Neural-network predictions (not first-principles results).

ML-hybrid DFT (HSE06) run on strontium indium chloride SrIn2Cl8 (C2/m, #12) finished: estimated minimum direct energy gap = 4.75 eV
ML-hybrid DFT (HSE06) run on AlAsMgSe (Pmn21, #31) finished: estimated minimum direct energy gap = 2.82 eV
ML-r²SCAN+rVV10 run on O6Se2Zr (P21, #4) finished: estimated minimum direct energy gap = 4.40 eV
ML-DFT (r2SCAN) run on Ba2Cr9S28V3Zn3Zr (Pmn21, #31) finished: estimated minimum direct energy gap = 0.62 eV